Task: estimate the ML-r²SCAN with spin–orbit coupling result for ordered Li0.625Rb0.375Br in R-3m.
Answer: valence spin splitting 0.0 meV